Estimated by a model fitted to DFT

1. interface between Hf (0001) and polar orthorhombic hafnia-type ZrO2 (100): ML-estimated r2SCAN+rVV10 (remark: this method failed a lab check: a work of adhesion's change between two substrates) work of separation 2.71 J/m^2
2. Pt3Sn(111) on PbF2(110) (fluorite structure): ML-estimated r2SCAN+rVV10 (remark: this method failed a lab check: a work of adhesion's change between two substrates) work of separation 0.62 J/m^2
3. Nb(110) on Si-ended W5Si3(110) (W5Si3 structure): ML-estimated r2SCAN+rVV10 (remark: this method has passed no lab check, and failed one on pairs that react) work of separation 4.18 J/m^2
4. I-42m Cu2CdSnTe4(101) on R-3m RbTmO2(10-14): ML-estimated r2SCAN+rVV10 work of separation 0.55 J/m^2
5. orthorhombic VB (001)/monoclinic Ni3Sn4 (001) interface: ML-estimated r2SCAN+rVV10 work of separation 3.2 J/m^2
6. cubic LaPb3 (111)/tetragonal FePt (101) interface: ML-estimated r2SCAN+rVV10 work of separation 2.4 J/m^2
7. cubic HfRu (100)/tetragonal K2UO4 (001) interface: ML-estimated r2SCAN+rVV10 (remark: this method failed a lab check: work of separation) work of separation 1.51 J/m^2
8. trigonal Pr2O3 (0001)/rhombohedral MgTiO3 (0001) interface: ML-estimated r2SCAN+rVV10 work of separation 1.23 J/m^2
9. Fm-3m Rh(100) on Fm-3m Li2O(111): ML-estimated r2SCAN+rVV10 (remark: this method failed a lab check: work of separation) work of separation 1.09 J/m^2
10. cubic CoSi (111)/hexagonal LaZn5 (0001) interface: ML-estimated r2SCAN+rVV10 work of separation 3.43 J/m^2
11. cubic HfB12 (110)/t-ZrO2 (100) interface: ML-estimated r2SCAN+rVV10 (remark: this method failed a lab check: work of separation) work of separation 2.89 J/m^2
12. tetragonal VNi3 (101)/orthorhombic RuB2 (100) interface: ML-estimated r2SCAN+rVV10 work of separation 4.99 J/m^2